Ag2Sb2Bi (space group Cmmm) was studied in ML-r2SCAN+rVV10, where its minimum reflectance of the dip equals 62 %. Within ML-r²SCAN, Sr2Pt2Ag (space group P4/mbm) is found to have a C33 of 97 GPa.